Estimates for ideal, clean interfaces

Q: What does ML-predicted r2SCAN+rVV10 give for orthorhombic Rh2S3(010) grown on rhombohedral KDyS2(10-14)?
A: The ideal work of separation is 0.67 J/m².

Q: What does ML-predicted r2SCAN+rVV10 give for body-centered tetragonal In(101) grown on bcc Cs(100)?
A: The ideal work of separation is 0.79 J/m².